A fitted model's guesses for real and hypothetical materials (not simulated directly):

Task: estimate the ML-r²SCAN+rVV10 with HSE06 band edges result for P4/mbm YB4(100) on P42/nmc HfO2(001) (remark: this method failed a lab check).
Answer: n-type barrier height 1.61 eV

Task: estimate the ML-DFT-HSE06 result for U2Nb2O11 [Pmmn].
Answer: high-frequency relative permittivity 4.23

Task: estimate the ML-HSE06+SOC result for the AlSb0.875As0.125–In0.1875Al0.75Ga0.0625As0.8125Sb0.1875 heterointerface grown on InAs(001) (remark: this method failed a lab check).
Answer: conduction band offset ΔE_c (positive if lower in AlAs0.125Sb0.875) -0.39 eV

Task: estimate the ML-r²SCAN+rVV10 with HSE06 band edges result for GaSe monolayer on a Mo(110) electrode (remark: this method failed a lab check).
Answer: n-type barrier height 0.95 eV

Q: What does ML-r²SCAN+U give for NiHgF4 [P21]?
A: The formation enthalpy is -1.93 eV/atom.

Task: estimate the ML model of the study of adsorption in HSE06 (starting from r²SCAN+D4's structures) result for MgLiRh5CuAu4Ga20 (100) [Cm].
Answer: HSE06 adsorption energy of CO -1.21 eV

Task: estimate the ML-DFT-r2SCAN result for amorphous Ca79Y21 oxide (remark: a learned potential made the glass).
Answer: static relative permittivity ε_r 14.7

Task: estimate the ML-DFT-r2SCAN result for BaYTa2Sn2 [P-3m1].
Answer: bulk modulus K 69 GPa

Task: estimate the ML-r²SCAN+rVV10 result for CaPdTe [F-43m].
Answer: formation enthalpy -1.20 eV/atom

Q: What does ML-HSE06+SOC give for GaP/Al0.125Ga0.875P on GaAs(110) (remark: this method failed a lab check)?
A: The conduction band offset ΔE_c (positive if lower in GaP) is 0.00 eV.

Task: estimate the ML-r²SCAN+rVV10 result for a two-layer OsC2N2S2 slab (remark: this method failed a lab check).
Answer: separation energy per unit area 0.257 J m⁻²

Q: What does ML-r²SCAN+rVV10 give for amorphous tellurium zirconium hafnium oxide (Te0.48Zr0.31Hf0.21O2) (remark: a learned potential made the glass)?
A: The tensile modulus is 72 GPa.

Task: estimate the ML-DFT-HSE06 result for KPbScCl6 [P-31c].
Answer: estimated VBM–CBM gap 5.02 eV

Q: What does ML-DFT-r2SCAN give for Cd2SrH4Cl2 [I4/mmm]?
A: The electronic dielectric permittivity ε_el (r2SCAN meta-GGA) is 3.90.

Q: What does ML-DFT-r2SCAN give for CdSe(10-10) contacted by Zr5Ge3?
A: The interfacial energy per unit area (γ_int) is -0.27 J m⁻².

Task: estimate the ML-DFT-HSE06 result for KLiAgAsS4 [P-421m].
Answer: estimated VBM–CBM gap 2.43 eV